{"formula": "KCsEuTaO5", "sg": "P4/nmm", "xc": "ML-HSE", "predicted bandgap energy [eV]": 3.47}
{"formula": "HfIr3/Ga2AsP(001)", "xc": "ML-r²SCAN", "interface energy [J m⁻²]": 0.58}
{"formula": "ZrCo2Cr", "sg": "Pmmn", "xc": "ML-r²SCAN", "predicted bandgap energy [eV]": 0.00}
{"formula": "CaSc2O4(100)/BaS(100) interface", "xc": "ML-r²SCAN+rVV10", "remark": "this method failed a lab check", "ideal work of separation (W_sep) [J m⁻²]": 0.76}